Estimates, from a fitted model

Columns: ML-estimated elastic constant C11 [GPa]; ML-estimated highest zone-center phonon frequency [cm⁻¹]
La2Co16.5Ti0.5 | 181 320
Sr3Rh2Br12 | 30.7 240
Nb₀.₇₉Mo₀.₂₁ | 278 230
lithium chlorate | 52 1000
Al₉Co₄ErGe₆ | 210 410
NiBe5 | 298 780
Eu₂S₃ | 117 280
Se₀.₁₅S₀.₈₅ | 16.2 470
FeNiZr | 203 300
AgIr2 | 385 210
CoO₄Tb₂ | 224 660
In₀.₈₅Al₀.₁₅ | 52 170
GdRu₄Sn₁₂ | 167 230
Fe₁.₄₂Ni₂.₅₈ | 245 280
Si5SnPt | 174 420
Co₂HoPtSi₂ | 285 450